* GaAs0.375Sb0.625/GaAs0.4375Sb0.5625 on Si0.1875Ge0.8125(001): ML-HSE06 + SOC (remark: this method failed a lab check) VBM of GaAs₀.₃₇₅Sb₀.₆₂₅ relative to GaAs₀.₄₃₇₅Sb₀.₅₆₂₅ 0.08 eV